Rough figures, taken from calculations and perturbed at random.

The approximate r2SCAN data give the segregation energy from bulk Si for the Si0.75Ge0.25/Si(001) heterojunction with Ga on an interfacial Ge or Si site (areal density 0.84 × 10¹⁴ cm⁻²) (remark: the alloy is an ordered stand-in) as -0.17 eV.
Note on N-doped Au at 650 K: GB segregation free energy with approximate r2SCAN is about -0.45 eV.
For a Zr–Al defect pair (Zr_Hf–Al_Hf) in ferroelectric orthorhombic hafnium dioxide, we find the approximate PBE0 association energy (positive if bound) for Al_Hf′ + Zr_Hf× -> (Al_Hf-Zr_Hf)′ to be -0.23 eV.
The approximate r2SCAN data give the E_seg at the most stable site for As-doped Cu at 800 K as -0.67 eV.
For the association energy (positive if bound) for neutral pair from neutral constituents of a vacancy–B defect pair (v_C–B_C) in 4H-carborundum, approximate HSE06 yields 2.1 eV.
For Au_i migration in carborundum (SiC) (P6_3mc, 4H, charge state +1), the approximate r2SCAN migration barrier within the (0 0 1) plane is 0.63 eV.
For reference, the approximate r2SCAN with HSE06 band edges Schottky barrier to the valence band for the Au3In/AlGaAs2(110) contact (remark: this method failed its lab check) is about 0.47 eV.
Here the impurity segregation energy (interface minus bulk InP) for substitutional Be on the Ga or In site at the In0.5Ga0.5As/InP(001) heterointerface (areal density 0.72 × 10¹⁴ cm⁻²) is given by approximate r2SCAN as -0.19 eV.
